{"formula": "tetragonal Au2Sr4BaO8", "sg": "No. 139", "case": "K dopant on a Ba site, in the growth that favours it most", "xc": "ML-r2SCAN with HSE06 band edges", "remark": "further charges may be stable", "formation energy with the Fermi level at midgap [eV]": -0.03}